Machine-learning estimates for real and hypothetical materials (not calculations)

According to ML-r²SCAN+rVV10 shifted to the HSE06 gap, orthorhombic NaCaGaCl$_6$ (Pnma) has a static refractive index n(0) of 1.66.

According to ML-r²SCAN shifted to the HSE06 gap, monoclinic Tl$_2$Pt$_5$Se$_6$ (P2$_1$/c) has a static refractive index n(0) of 3.81.

At the ML-r²SCAN+rVV10 shifted to the HSE06 gap level, hexagonal Rb$_2$FeBiAs$_2$O (P6$_3$/mmc) shows a static refractive index n(0) of 3.24.

At the ML-r²SCAN+rVV10 shifted to the HSE06 gap level, CsTaCl6 (C2/c) shows a static refractive index n(0) of 1.93.

At the ML-r²SCAN+rVV10 shifted to the HSE06 gap level, monoclinic C$_7$H$_6$FBaS$_4$ (C2/c) shows a static refractive index n(0) of 1.97.

At the ML-r²SCAN shifted to the HSE06 gap with spin–orbit coupling level, orthorhombic Ba$_7$Sr$_2$Al$_6$O$_{18}$ (Pnnm) shows a static refractive index n(0) of 1.79.

According to ML-r²SCAN+U shifted to the HSE06 gap, tetragonal ScCrTaO$_6$ (P4$_2$nm) has a static refractive index n(0) of 2.43.

According to ML-r²SCAN+rVV10 shifted to the HSE06 gap, rhombohedral FeCuBr$_3$Cl (R-3) has a static refractive index n(0) of 2.40.

According to ML-r²SCAN+U shifted to the HSE06 gap, monoclinic Ca$_2$Mn$_2$PO$_3$F$_7$ (P2$_1$/c) has a static refractive index n(0) of 1.524.

According to ML-r²SCAN shifted to the HSE06 gap, trigonal RbAsP$_2$O$_8$ (P-3) has a static refractive index n(0) of 1.63.

At the ML-r²SCAN shifted to the HSE06 gap with spin–orbit coupling level, triclinic Ba$_2$Sr$_3$Ca$_3$Bi$_2$Se$_{11}$ (P-1) shows a static refractive index n(0) of 2.65.

At the ML-r²SCAN shifted to the HSE06 gap level, monoclinic SrCaSi (P2$_1$/m) shows a static refractive index n(0) of 3.52.

At the ML-r²SCAN+U shifted to the HSE06 gap level, PrCrF6 (Fm-3m) shows a static refractive index n(0) of 1.427.

According to ML-r²SCAN shifted to the HSE06 gap with spin–orbit coupling, AlSn4Sb5 (R3m) has a static refractive index n(0) of 3.56.

According to ML-r²SCAN shifted to the HSE06 gap, orthorhombic LuO(PO$_3$) (Pmmn) has a static refractive index n(0) of 1.72.

At the ML-r²SCAN shifted to the HSE06 gap level, Y2Cu2O2TeSe (P4mm) shows a static refractive index n(0) of 2.70.

At the ML-r²SCAN+rVV10 shifted to the HSE06 gap level, monoclinic CaCd$_2$ZnTe$_4$ (P2$_1$) shows a static refractive index n(0) of 2.52.

At the ML-r²SCAN+U shifted to the HSE06 gap level, triclinic Ga(SO$_4$)F (P-1) shows a static refractive index n(0) of 1.60.

According to ML-r²SCAN+rVV10 shifted to the HSE06 gap, triclinic ordered SnSe$_{0.25}$S$_{0.75}$ (P-1) has a static refractive index n(0) of 3.54.

According to ML-r²SCAN shifted to the HSE06 gap, Hf2N2Se (Immm) has a static refractive index n(0) of 2.69.

According to ML-r²SCAN+rVV10 shifted to the HSE06 gap, monoclinic K$_2$TlSb (P2$_1$/m) has a static refractive index n(0) of 3.15.

According to ML-r²SCAN+U shifted to the HSE06 gap, monoclinic Mg$_3$Ni$_3$MnO$_8$ (C2/m) has a static refractive index n(0) of 2.04.

At the ML-r²SCAN shifted to the HSE06 gap level, monoclinic K$_4$CaRhBrF$_{11}$ (P2$_1$) shows a static refractive index n(0) of 1.69.

According to ML-r²SCAN+rVV10 shifted to the HSE06 gap, tetragonal K$_2$Ag$_2$TeS (P4mm) has a static refractive index n(0) of 2.39.

At the ML-r²SCAN+rVV10 shifted to the HSE06 gap level, orthorhombic CsKPdP$_2$ (Cmcm) shows a static refractive index n(0) of 2.72.

According to ML-r²SCAN shifted to the HSE06 gap with spin–orbit coupling, Rb2BaSiO4 (Pmn21) has a static refractive index n(0) of 1.67.

At the ML-r²SCAN+U shifted to the HSE06 gap level, rhombohedral SrV(SiO$_3$)$_2$ (R-3) shows a static refractive index n(0) of 1.72.

At the ML-r²SCAN shifted to the HSE06 gap level, Mn2VCu (Fm-3m) shows a static refractive index n(0) of 4.38.

According to ML-r²SCAN+rVV10 shifted to the HSE06 gap, monoclinic C$_{10}$H$_{10}$Hf$_4$SiO$_4$ (C2/c) has a static refractive index n(0) of 2.11.

At the ML-r²SCAN+rVV10 shifted to the HSE06 gap level, tetragonal Cs$_2$ZnSnTe$_4$ (I-42m) shows a static refractive index n(0) of 2.56.

At the ML-r²SCAN shifted to the HSE06 gap level, LaAgO2 (P63/mmc) shows a static refractive index n(0) of 2.03.

According to ML-r²SCAN+U+rVV10 shifted to the HSE06 gap, trigonal V$_2$Cr$_3$In$_2$HgBr$_{15}$ (P312) has a static refractive index n(0) of 2.27.